cubic MgPtPdAl [F-43m]; ML-DFT (r2SCAN); reflectance at the dip minimum: 32.4 %
Sr2IrGa2 [P4/mbm]; ML-DFT (r2SCAN); reflectance at the dip minimum: 42.0 %
orthorhombic Sr3YZr3Ti4Ir [Fmm2]; ML-DFT (r2SCAN); reflectance at the dip minimum: 45.5 %
hexagonal Ti6Te2Se [P-62m]; ML-DFT (r2SCAN); reflectance at the dip minimum: 46.3 %
Hf2MoC3 [Pnma]; ML-DFT (r2SCAN); reflectance at the dip minimum: 38.2 %
tetragonal Pd7AlGe2 [I4/mmm]; ML-DFT (r2SCAN); reflectance at the dip minimum: 54.6 %
tetragonal BaHf2ZrN [P4/mmm]; ML-DFT (r2SCAN); reflectance at the dip minimum: 43.4 %
SrIr4Sn6 [I-42m]; ML-DFT (r2SCAN); reflectance at the dip minimum: 42.5 %
tetragonal Ba2Cu4SnBi3 [P-4m2]; ML-DFT (r2SCAN); reflectance at the dip minimum: 38.2 %
tetragonal Sr2AlPd3Sb4 [P-4m2]; ML-DFT (r2SCAN); reflectance at the dip minimum: 35.9 %
Zr6Pd5Ir [Immm]; ML-DFT (r2SCAN); reflectance at the dip minimum: 27.9 %
orthorhombic La4Rh2Ir [Pmm2]; ML-DFT (r2SCAN); reflectance at the dip minimum: 48.2 %
hexagonal Hf6AlSn2 [P-62m]; ML-DFT (r2SCAN); reflectance at the dip minimum: 40.0 %
CaCuZnIn [F-43m]; ML-DFT (r2SCAN); reflectance at the dip minimum: 51.3 %
SrSn2 [P-3m1]; ML-DFT (r2SCAN); reflectance at the dip minimum: 47.1 %
monoclinic NaSr7Ti4V4N16 [Cm]; ML-DFT (r2SCAN); reflectance at the dip minimum: 21.7 %
La2PdCu [P21/m]; ML-DFT (r2SCAN); reflectance at the dip minimum: 40.6 %
orthorhombic Ti3AuN [Cmcm]; ML-DFT (r2SCAN); reflectance at the dip minimum: 45.4 %
monoclinic Pr10Er2Si6SeN [P21]; ML-DFT (r2SCAN); reflectance at the dip minimum: 40.0 %
orthorhombic Ba2NiB2 [I222]; ML-DFT (r2SCAN); reflectance at the dip minimum: 36.0 %
monoclinic Fe5Te2Se2 [C2/m]; ML-r²SCAN+rVV10; reflectance at the dip minimum: 37.9 %
ScHfInC [P63mc]; ML-DFT (r2SCAN); reflectance at the dip minimum: 38.5 %
monoclinic Ca3Ta2In2Os3 [P2/c]; ML-DFT (r2SCAN); reflectance at the dip minimum: 43.7 %
MgAg2Sn [P4/mmm]; ML-DFT (r2SCAN); reflectance at the dip minimum: 63.9 %
W3NiS2Al3 [P-62m]; ML-DFT (r2SCAN); reflectance at the dip minimum: 41.7 %
orthorhombic Ca7Co3Sn2As5 [Fmmm]; ML-DFT (r2SCAN); reflectance at the dip minimum: 34.3 %
hexagonal Ti3RhIn3Sn2 [P-62m]; ML-DFT (r2SCAN); reflectance at the dip minimum: 46.4 %
hexagonal La2Hf6In3 [P-62m]; ML-DFT (r2SCAN); reflectance at the dip minimum: 47.9 %
tetragonal Ti3TaRu12 [P4/mmm]; ML-DFT (r2SCAN); reflectance at the dip minimum: 58.7 %
SrZn2 [Fd-3m]; ML-DFT (r2SCAN); reflectance at the dip minimum: 61.2 %
cubic Be2InS4 [Fd-3m]; ML-DFT (r2SCAN); reflectance at the dip minimum: 6.2 %
tetragonal Sc5Ni4Ga [P4/mmm]; ML-DFT (r2SCAN); reflectance at the dip minimum: 36.2 %